Estimates, from a fitted model

# ML-estimated Debye temperature Θ_D [K]; ML-estimated thermal conductivity [W/(cm K)]
Eu3CoO7 | 356 0.030
Ce3Ru2Sn3 | 208 0.019
CeMo2Si2N | 419 0.076
Rb2La2In2Se7 | 164 0.0069
TiCd2S4 | 258 0.010
SrGa0.66Al0.34Ge | 275 0.11
NdNiGe | 260 0.062
Zr6Fe0.3Ru0.7Bi2 | 260 0.09
Ca2Sn2P3N | 319 0.027
Al2.2Re2.8B3 | 540 0.31
FeIr3 | 372 0.35
Pr2SiS5 | 300 0.013
Ba0.08Ca0.92Zn2Sb2 | 231 0.021
VTaTe3 | 178 0.019
Ca0.2Eu0.8Co1.86P2 | 346 0.10
PdB5 | 743 0.36